Estimates for ideal, clean interfaces

P63/mmc Tl(0001) on R-3m TlBiTe2(0001) by ML-r2SCAN+rVV10 (remark: this method failed a lab check: work of separation) -> separation work 0.46 J/m²